{"compound": "V3Sb(100) [Pm-3n]/Bi2GeO5(100) [Cmc21]", "method": "ML-r2SCAN+rVV10", "remark": "this method failed a lab check", "work of separation per unit area [J/m^2]": 3.32}
{"compound": "a-Se55Sb19Al16Ge10", "method": "ML-r2SCAN+D3", "remark": "a learned potential made the glass", "formation energy per atom (ΔEf) [eV atom⁻¹]": -0.43}
{"compound": "BaAlSiH", "space_group": "No. 162", "method": "ML-DFT (r2SCAN)", "formation energy [eV atom⁻¹]": -0.48}
{"compound": "Pd2Si(10-10) [P-62m] deposited on ZnAs2(100) [P21/c]", "method": "ML-r2SCAN+rVV10 with HSE06 band edges", "remark": "this method failed a lab check", "n-type barrier height [eV]": 0.57}